Learned estimates of DFT results (not simulated directly)

Task: estimate the ML-DFT (r2SCAN) result for amorphous Ti77W10Al13 (remark: a learned potential made the glass; the modulus is about 15% above a fully relaxed glass's).
Answer: modulus of elasticity in tension 105 GPa

Q: What does ML-r2SCAN+rVV10 give for zinc zirconium oxide glass (Zr/(Zn+Zr) = 0.05) (remark: a learned potential made the glass)?
A: The modulus of elasticity in tension is 90 GPa.

Task: estimate the ML-r2SCAN+rVV10 result for amorphous Si45Al38Hf17 oxide (remark: a learned potential made the glass).
Answer: modulus of elasticity in tension 97 GPa

Q: What does ML-r2SCAN+rVV10 give for Zr–Si–O glass (37 at.% Zr, 17 at.% Si and 46 at.% O, 2.628 g/cc) (remark: a learned potential made the glass)?
A: The modulus of elasticity in tension is 153 GPa.

Task: estimate the ML-r2SCAN+rVV10 result for lanthanum silicon hafnium oxide glass (Si/(La+Si+Hf) = 0.16, Hf/(La+Si+Hf) = 0.05) (remark: a learned potential made the glass).
Answer: modulus of elasticity in tension 81 GPa

Q: What does ML-r2SCAN+rVV10 give for TaScOx glass (Ta:Sc = 75:25) (remark: a learned potential made the glass)?
A: The modulus of elasticity in tension is 100 GPa.

Q: What does ML-r2SCAN+rVV10 give for Ga–Al–Te–Se glass (55 at.% Ga, 10 at.% Al, 7 at.% Te and 28 at.% Se) (remark: a learned potential made the glass)?
A: The modulus of elasticity in tension is 60 GPa.

Q: What does ML-r2SCAN+rVV10 give for Si–P–C–N glass (51 at.% Si, 9 at.% P, 23 at.% C and 17 at.% N, 2.613 g/cc) (remark: a learned potential made the glass)?
A: The modulus of elasticity in tension is 195 GPa.

Task: estimate the ML-r2SCAN+rVV10 result for In–Ge–S glass (17 at.% In, 5 at.% Ge and 78 at.% S) (remark: a learned potential made the glass).
Answer: modulus of elasticity in tension 20.7 GPa

Q: What does ML-r2SCAN+rVV10 give for Ba–Te–S glass (51 at.% Ba, 32 at.% Te and 17 at.% S) (remark: a learned potential made the glass)?
A: The modulus of elasticity in tension is 30.2 GPa.

Task: estimate the ML-r2SCAN+rVV10 result for Ge–Si–As–Te glass (28 at.% Ge, 35 at.% Si, 33 at.% As and 4 at.% Te) (remark: a learned potential made the glass).
Answer: modulus of elasticity in tension 67 GPa

Task: estimate the ML-r2SCAN+rVV10 result for SnGeZrInOx glass (Sn:Ge:Zr:In = 58:19:17:6) (remark: a learned potential made the glass).
Answer: modulus of elasticity in tension 117 GPa

Q: What does ML-r2SCAN+rVV10 give for In–Ge–Te glass (46 at.% In, 12 at.% Ge and 42 at.% Te) (remark: a learned potential made the glass)?
A: The modulus of elasticity in tension is 33.0 GPa.

Q: What does ML-r2SCAN+rVV10 give for Sn–Sb–Te–Se glass (11 at.% Sn, 4 at.% Sb, 6 at.% Te and 79 at.% Se) (remark: a learned potential made the glass)?
A: The modulus of elasticity in tension is 15.2 GPa.

Q: What does ML-r2SCAN+rVV10 give for amorphous Ga31In5Se53Te11 (remark: a learned potential made the glass)?
A: The modulus of elasticity in tension is 31.2 GPa.

Task: estimate the ML-r2SCAN+rVV10 result for Ge–Sb–Se glass (36 at.% Ge, 32 at.% Sb and 32 at.% Se) (remark: a learned potential made the glass).
Answer: modulus of elasticity in tension 34.1 GPa

Task: estimate the ML-r2SCAN+rVV10 result for Hf-Zr-O-N glass (cation ratio Hf:Zr = 87:13, N/(N+O) = 0.5) (remark: a learned potential made the glass).
Answer: modulus of elasticity in tension 165 GPa

Task: estimate the ML-r2SCAN+rVV10 result for amorphous Si70Ba25Al5 oxynitride with 82% N (remark: a learned potential made the glass).
Answer: modulus of elasticity in tension 120 GPa

Task: estimate the ML-DFT (r2SCAN) result for Ni–Mg–Si glass (57 at.% Ni, 19 at.% Mg and 24 at.% Si) (remark: a learned potential made the glass; the modulus is about 15% above a fully relaxed glass's).
Answer: modulus of elasticity in tension 113 GPa

Task: estimate the ML-r2SCAN+rVV10 result for amorphous La60Ti27Ni13 oxide (remark: a learned potential made the glass).
Answer: modulus of elasticity in tension 89 GPa

Q: What does ML-r2SCAN+rVV10 give for Te–Se glass (93 at.% Te and 7 at.% Se) (remark: a learned potential made the glass)?
A: The modulus of elasticity in tension is 18.8 GPa.

Q: What does ML-r2SCAN+rVV10 give for Lu-Zr-Si-Y-O-N glass (cation ratio Lu:Zr:Si:Y = 66:20:8:6, N/(N+O) = 0.65) (remark: a learned potential made the glass)?
A: The modulus of elasticity in tension is 127 GPa.

Task: estimate the ML-r2SCAN+rVV10 result for Ag–Ge–Te–S glass (5 at.% Ag, 22 at.% Ge, 63 at.% Te and 10 at.% S) (remark: a learned potential made the glass).
Answer: modulus of elasticity in tension 22.9 GPa

Task: estimate the ML-r2SCAN+rVV10 result for Hf-Lu-Zr-O-N glass (cation ratio Hf:Lu:Zr = 71:22:7, N/(N+O) = 0.5) (remark: a learned potential made the glass).
Answer: modulus of elasticity in tension 152 GPa